A fitted model's guesses for materials that may not exist (not simulated directly):

trigonal Cd3SrRu2O9 (P-3m1, trigonal), 300 K / ML-r²SCAN / median phonon group velocity (heat-carrying modes) 2.51 km/s
orthorhombic BaAuSF (Cmme, orthorhombic), 300 K / ML-r²SCAN+U / median phonon group velocity (heat-carrying modes) 1.51 km/s
Mn2TeS (R3m), at 300 K / ML-r²SCAN+rVV10 / median phonon group velocity (heat-carrying modes) 1.74 km/s
trigonal SrAl6Ni6O19 (P-3, trigonal), 300 K / ML-r²SCAN+U / median phonon group velocity (heat-carrying modes) 4.28 km/s